Approximate values from a learned model (not calculations).

crystal	symmetry	case	theory	r²SCAN adsorption energy of H [eV]
Ca13Cd2I24	P-1	(-212) surface	ML-r2SCAN	0.05